Bi2FeSb3O12 (Pc) | ML-r2SCAN+U (remark: without LO-TO splitting) | highest phonon wavenumber at q = 0 (without LO–TO splitting): 782 1/cm
AgCdPS4 (I-4) | ML-r2SCAN meta-GGA (remark: without LO-TO splitting) | highest phonon wavenumber at q = 0 (without LO–TO splitting): 524 1/cm
BaSr3Si2Ge20 (P21/m) | ML-r2SCAN meta-GGA (remark: without LO-TO splitting) | highest phonon wavenumber at q = 0 (without LO–TO splitting): 350 1/cm
K2Mg(SeO3)2 (C2/m) | ML-r2SCAN+U (remark: without LO-TO splitting) | highest phonon wavenumber at q = 0 (without LO–TO splitting): 806 1/cm
CaY2ZrO6 (R3) | ML-r2SCAN meta-GGA (remark: without LO-TO splitting) | highest phonon wavenumber at q = 0 (without LO–TO splitting): 639 1/cm
FeGeSi (Cmce) | ML-r2SCAN+U (remark: without LO-TO splitting) | highest phonon wavenumber at q = 0 (without LO–TO splitting): 453 1/cm
C10H8N12O2Zn2 (P1) | ML-r2SCAN meta-GGA (remark: without LO-TO splitting) | highest phonon wavenumber at q = 0 (without LO–TO splitting): 3517 1/cm
KYO2 (R-3m) | ML-r2SCAN meta-GGA (remark: without LO-TO splitting) | highest phonon wavenumber at q = 0 (without LO–TO splitting): 484 1/cm
Ca4SbNSe (Cmcm) | ML-r2SCAN+rVV10 (remark: without LO-TO splitting) | highest phonon wavenumber at q = 0 (without LO–TO splitting): 472 1/cm
C2H5O6P (P21/c) | ML-r2SCAN+U (remark: without LO-TO splitting) | highest phonon wavenumber at q = 0 (without LO–TO splitting): 3438 1/cm
RaAlSiF (P3m1) | ML-r2SCAN meta-GGA (remark: without LO-TO splitting) | highest phonon wavenumber at q = 0 (without LO–TO splitting): 412 1/cm
KZnBr3·2H2O (P21/c) | ML-r2SCANh (remark: without LO-TO splitting) | highest phonon wavenumber at q = 0 (without LO–TO splitting): 3629 1/cm
BeZnPo2 (I-42d) | ML-r2SCAN meta-GGA (remark: without LO-TO splitting) | highest phonon wavenumber at q = 0 (without LO–TO splitting): 434 1/cm
Al4Ag5AsSe10 (Pca21) | ML-r2SCAN+rVV10 (remark: without LO-TO splitting) | highest phonon wavenumber at q = 0 (without LO–TO splitting): 398 1/cm
Mg4SiN4 (P21/c) | ML-r2SCAN meta-GGA (remark: without LO-TO splitting) | highest phonon wavenumber at q = 0 (without LO–TO splitting): 872 1/cm
SbAsS5 (P1) | ML-r2SCAN+rVV10 (remark: without LO-TO splitting) | highest phonon wavenumber at q = 0 (without LO–TO splitting): 450 1/cm
BaCa5O6 (C2/m) | ML-r2SCANh (remark: without LO-TO splitting) | highest phonon wavenumber at q = 0 (without LO–TO splitting): 509 1/cm
Ba2SmMgN3 (P21) | ML-r2SCAN meta-GGA (remark: without LO-TO splitting) | highest phonon wavenumber at q = 0 (without LO–TO splitting): 565 1/cm
Lu2ScAl6C3N5 (P1) | ML-r2SCAN+rVV10 (remark: without LO-TO splitting) | highest phonon wavenumber at q = 0 (without LO–TO splitting): 844 1/cm
Eu2VPO8 (Pm) | ML-PBEsol+U (remark: without LO-TO splitting) | highest phonon wavenumber at q = 0 (without LO–TO splitting): 1047 1/cm
Na2MgMo2O8·2H2O (P-1) | ML-r2SCAN meta-GGA (remark: without LO-TO splitting) | highest phonon wavenumber at q = 0 (without LO–TO splitting): 3475 1/cm
HgBeS2 (P-4m2) | ML-r2SCAN meta-GGA (remark: without LO-TO splitting) | highest phonon wavenumber at q = 0 (without LO–TO splitting): 513 1/cm
NaCaAs (I-42m) | ML-r2SCAN+rVV10 (remark: without LO-TO splitting) | highest phonon wavenumber at q = 0 (without LO–TO splitting): 227 1/cm
RbSr3PtS2O17 (P-1) | ML-r2SCAN+U (remark: without LO-TO splitting) | highest phonon wavenumber at q = 0 (without LO–TO splitting): 1151 1/cm